Datasheet — AgTl3
ML-estimated Debye temperature ........ 93.0 K

Short answer: ML-estimated Debye temperature of Nd3MoO6Cl3 is 313 kelvin.

In contrast, TmV6Ge6 has an ML-estimated Debye temperature of 410 K.

SiPt2O4 datasheet
ML-estimated Debye temperature (typ.): 320 K

ML-estimated Debye temperature of Cl3Pt4Sb4 is 130 K at RT.